ML-r2SCAN gives VCoSi deposited on AlSb(110) a specific interfacial energy of 1.65 J/m².

ML-r2SCAN gives Ir deposited on 4H-SiC(0001) a specific interfacial energy of 0.08 J/m².

ML-r2SCAN gives TaNi$_2$ deposited on SiGe(110) a specific interfacial energy of 0.44 J/m².

ML-r2SCAN gives NiGe deposited on c-BN(110) a specific interfacial energy of 3.90 J/m².

ML-r2SCAN predicts that Ti$_3$Ga deposited on InAs(110) has a specific interfacial energy of 0.07 J/m².

ML-r2SCAN gives YIn deposited on Si(100) a specific interfacial energy of 0.01 J/m².

ML-r2SCAN gives ScPt$_3$ deposited on InGaAs$_2$(001) a specific interfacial energy of 0.67 J/m².

ML-r2SCAN gives TiIr deposited on InGaP$_2$(001) a specific interfacial energy of 0.41 J/m².

ML-r2SCAN predicts that Mo$_3$S$_4$ deposited on β-Ga$_2$O$_3$(001) has a specific interfacial energy of 1.37 J/m².

ML-r2SCAN predicts that Ti2N on Cd2SeTe(001) has a specific interfacial energy of 0.48 J/m².

ML-r2SCAN predicts that CoGa$_3$ deposited on c-BN(001) has a specific interfacial energy of 4.33 J/m².

ML-r2SCAN predicts that V$_3$Ge deposited on ZnTe(110) has a specific interfacial energy of 1.28 J/m².

ML-r2SCAN predicts that VSi$_2$ deposited on ZnTe(001) has a specific interfacial energy of 1.74 J/m².

ML-r2SCAN gives FeCo$_2$Si deposited on SiGe(100) a specific interfacial energy of 2.18 J/m².

ML-r2SCAN gives ScIn$_3$ deposited on 4H-SiC(0001) a specific interfacial energy of 1.30 J/m².

ML-r2SCAN predicts that ZrZn on β-Ga2O3(001) has a specific interfacial energy of -2.62 J/m².